Approximate values from a learned model (not simulated directly).

samarium(III) oxide (Sm$_2$O$_3$) (P$\bar{3}$m1), Mg on the Sm site by ML-HSE06 hybrid DFT (remark: further charges may be stable; 4f levels left out) → transition level above valence band (0/-1) 0.68 eV
Nb2WGa2 (211) surface (P4/mbm, tetragonal) by an ML model of the study of adsorption in HSE06 (starting from r²SCAN's structures) → adsorption energy of Cl by HSE06 -2.40 eV
a-SiO2/(Ag,Ga)Ox/a-HfO2 (Ag:Ga = 50:50 in the interlayer) by ML-r2SCAN meta-GGA (remark: a learned potential made the glass; this method failed a lab check; the HfO2 is largely crystalline) → threshold shift -0.620 V
BGO (bismuth germanate), Sn(Bi) by ML-r²SCAN with HSE06 band edges (remark: further charges may be stable) → transition level above valence band (0/-1) 2.31 eV
SbTeSe3 (P-1, triclinic) by ML-r2SCAN meta-GGA → plasma frequency 2.24 eV
In2BP3O12 (P6_3/m, hexagonal) by ML-r²SCAN+U and HSE06 → static permittivity 6.00
Al0.875In0.125P/Ga0.375Al0.625Sb heterojunction, strained to InAs (110) by ML-HSE06 + spin-orbit coupling (remark: this method failed a lab check) → electron barrier from the first layer into the second 0.85 eV
single-layer SnS on a NbS2 electrode by ML-r²SCAN+rVV10 → unrelaxed work of separation 0.49 J/m²
Be5In2Te8 (101) surface (P2, monoclinic) by ML-r²SCAN+rVV10 → surface energy 0.50 J/m²
potassium metaantimonate (001) surface (C2/m, monoclinic) by ML-r2SCAN meta-GGA → ionization potential 3.95 eV
La3CdAlS7 (I-43m, cubic) by ML-r2SCAN meta-GGA → hole mass 1.57 m_e
I4/mcm CsN3(100) on P63mc AlN(11-20) by ML-r²SCAN+rVV10 with HSE06 band edges → valence offset (film less substrate) -0.71 eV
Zr2Ni3Ge (21-30) surface (P6_3/mmc, hexagonal) by ML-r2SCAN meta-GGA → work function 3.96 eV
C8H11N5 (P-1, triclinic) by ML-HSE06 hybrid DFT → predicted band gap 4.57 eV
Rb2U(PO4)2 (P-3, trigonal) by ML-r²SCAN+U → shear modulus 21.1 GPa
Zn4PH4Cl6 (I-42m, tetragonal) by ML-HSE06 hybrid DFT → predicted band gap 4.04 eV
FeTi2SbO8 (C2/m, monoclinic) by ML-r²SCAN+U → hole mass 1.75 m_e
Nd2Sc6TeSe9 (P6_3mc, hexagonal) by ML-r²SCAN+rVV10 → plasma frequency 2.19 eV
K3InO3 (001) surface (P2_1/c, monoclinic) by ML-r2SCAN meta-GGA → surface energy 0.49 J/m²
Nd6N3S4Br (Pnma) by ML-r2SCAN meta-GGA → hole mass 2.61 m_e
Na0.5K0.5NbO3/SrSnO3 heterojunction, strained to CaSnO3 (001) by an ML model of a dielectric-dependent hybrid + spin-orbit coupling (remark: this method failed a lab check) → electron barrier from the first layer into the second 0.85 eV
ScPdSb (F-43m, cubic), Ge(Sb) by ML-r²SCAN with HSE06 band edges (remark: further charges may be stable) → transition level above valence band (0/-1) 0.00 eV
O-terminated diamond(110)/ZrAg interface by ML-r2SCAN meta-GGA → interface energy -4.01 J/m²
InRhVO6 (Pm, monoclinic), Va(O)^{0}, O-rich by ML-r2SCAN meta-GGA → defect formation energy 1.49 eV